Rough figures, taken from calculations and perturbed at random

Crystal	Space group	Case	Theory	Remark	Result
4H-SiC	P63mc	B occupying one Si site directly beside the O_i defect	approximate HSE06	B_Si–O_i can rearrange into a lower defect	equilibrium binding energy at mid-gap 1.26 eV
α-Al2O3	R-3c	C on O's site next to interstitial H	approximate HSE06	-	binding energy at E_F = mid-gap 3.1 eV
SiGe, ordered as zinc blende (the real alloy is random)	-	As on Si's site next to C on Si's site	approximate HSE06	As_Si–C_Si(+1) can rearrange into a lower defect; C_Si(0) can rearrange into a lower defect	defect-pair binding energy for As_Si(+1) + C_Si(0) → As_Si–C_Si(+1) -0.21 eV
monoclinic HfO2	-	first-neighbour pair formed by the Ta_Hf substitutional defect and a single Mg atom replacing Hf	approximate HSE06	-	binding energy of the complex formed via Mg_Hf(-2) + Ta_Hf(-1) → Mg_Hf–Ta_Hf(-3) -0.41 eV